Estimated by a model fitted to DFT

We ran surrogate HSE on As diffusing interstitially in rhombohedral YOF (+5 charge state) and found that its migration barrier is 2.11 eV.

When Ni diffusing interstitially in rhombohedral LiTaO$_{3}$ (+3 charge state) is calculated with estimated HSE, the migration barrier is 1.98 eV.

When Br diffusing interstitially in α-quartz SiO$_{2}$ (+1 charge state) is calculated with surrogate HSE, the migration barrier is 0.65 eV.

When the Nb–vacancy pair moving on the Zn sublattice in ZnTe (+1 charge state) is calculated with estimated HSE, the migration barrier is 1.62 eV.